Properties predicted by machine learning for known or invented materials:

W2LaTlO8 in No. 15, V_{Tl} defect, under the most favorable growth conditions for the defect | ML-r2SCAN with HSE06 band edges (remark: further charges may be stable) | formation energy with the Fermi level at midgap: 0.28 eV
a-HfO2–crystalline Mo3NbN4 interface | ML-r2SCAN meta-GGA (remark: a learned potential made the glass; this method failed a lab check) | effective work function (EWF): 3.87 eV
Li2InHP2O8 in No. 4, (001) face | ML-r2SCAN meta-GGA | E_surf: 0.67 J m-2
Al0.64Si0.29Ti0.07O1.68 glass | ML-r2SCAN meta-GGA (remark: a learned potential made the glass) | formation energy: -3.05 eV/atom